# Predictions of a model fitted to DFT for materials that may not exist

Compound & Theory & Remark & Unrelaxed work of separation [J/m²] \\
\hline
largely disordered Ta$_3$Sr in contact with amorphous Al$_2$O$_3$, with 2 interfacial O atoms per nm² & ML-r2SCAN & a learned potential made the glass & 3.36 \\